# Predictions of a model fitted to DFT (not simulated directly)

| compound | symmetry | method | reflectivity for light of wavelength 650 nm [%] |
|---|---|---|---|
| CaPd$_{4}$In$_{3}$ | P4/mmm | ML-r²SCAN | 57.8 |
| OAuGa$_{5}$ | P4/mmm | ML-r²SCAN | 74.6 |
| Y2Er3Si4Mo9Ir3Pd | P-4m2 | ML-r²SCAN | 55.1 |
| Pd$_{3}$Cu$_{2}$Au$_{2}$ | C2/m | ML-r²SCAN | 64.1 |
| TaMn$_{2}$Cr$_{2}$Ga | R$\bar{3}$ | ML-r²SCAN | 53.9 |
| Ag$_{3}$S$_{2}$ | Cm | ML-r²SCAN | 21.0 |
| CaMg3Cu2Sn3 | P4/mmm | ML-r²SCAN | 41.9 |
| La$_{2}$Ga$_{7}$Al | P$\bar{1}$ | ML-r²SCAN | 63.0 |
| Cr$_{4}$AsOs$_{7}$C$_{2}$ | F$\bar{4}$3m | ML-r²SCAN | 59.5 |
| Ta9ZnB12W3 | No. 194 | ML-r²SCAN | 56.1 |
| Ti$_{6}$Mn$_{5}$Au | Immm | ML-r²SCAN | 50.8 |
| ScNiCuAu | C2/m | ML-r²SCAN | 55.1 |
| Mo$_{12}$InGe$_{3}$ | Pmmm | ML-r²SCAN | 59.5 |
| Y$_{3}$Pt$_{8}$Ga | R3m | ML-r²SCAN | 51.8 |
| Sc$_{2}$GaCu$_{6}$Ni$_{4}$Sn$_{2}$ | P4/mmm | ML-r²SCAN | 56.0 |
| Nb$_{14}$OsGa | P4/mmm | ML-r²SCAN | 66.9 |